I solute in Al at 450 K by ML-DFT-r2SCAN -> grain boundary segregation free energy -1.8 eV
F solute in Ni at 500 K by ML-DFT-r2SCAN -> grain boundary segregation free energy -1.5 eV
Mg solute in Ti at 800 K by ML-DFT-r2SCAN -> grain boundary segregation free energy -0.2 eV
Zn solute in Co at 600 K by ML-DFT-r2SCAN -> grain boundary segregation free energy -0.2 eV
Mo solute in Co at 700 K by ML-DFT-r2SCAN -> grain boundary segregation free energy -0.3 eV
O solute in Ru at 800 K by ML-DFT-r2SCAN -> grain boundary segregation free energy -1.4 eV
B solute in Al at 750 K by ML-DFT-r2SCAN -> grain boundary segregation free energy -0.8 eV
Mn solute in Ag at 700 K by ML-DFT-r2SCAN -> grain boundary segregation free energy 0.0 eV
V in Ti at 450 K by ML-DFT-r2SCAN -> grain boundary segregation free energy -0.2 eV
Si solute in Ni at 700 K by ML-DFT-r2SCAN -> grain boundary segregation free energy -0.4 eV
Cd solute in Cu at 450 K by ML-DFT-r2SCAN -> grain boundary segregation free energy -0.5 eV
W solute in Ta at 400 K by ML-DFT-r2SCAN -> grain boundary segregation free energy -0.2 eV
Tc in Ni at 600 K by ML-DFT-r2SCAN -> grain boundary segregation free energy -0.2 eV
Tc solute in Ti at 600 K by ML-DFT-r2SCAN -> grain boundary segregation free energy -0.4 eV
B in Ti at 600 K by ML-DFT-r2SCAN -> grain boundary segregation free energy -0.4 eV
Te solute in Al at 400 K by ML-DFT-r2SCAN -> grain boundary segregation free energy -1.1 eV
Mg solute in Cu at 700 K by ML-DFT-r2SCAN -> grain boundary segregation free energy -0.5 eV
Sn solute in Ag at 700 K by ML-DFT-r2SCAN -> grain boundary segregation free energy -0.1 eV
Rh solute in Co at 500 K by ML-DFT-r2SCAN -> grain boundary segregation free energy -0.2 eV
Mg solute in Ti at 550 K by ML-DFT-r2SCAN -> grain boundary segregation free energy -0.2 eV
Re solute in Ti at 900 K by ML-DFT-r2SCAN -> grain boundary segregation free energy -0.4 eV
Tl solute in Mo at 800 K by ML-DFT-r2SCAN -> grain boundary segregation free energy -1.3 eV
H solute in Ag at 700 K by ML-DFT-r2SCAN -> grain boundary segregation free energy 0.0 eV
Sb solute in Ti at 500 K by ML-DFT-r2SCAN -> grain boundary segregation free energy -0.3 eV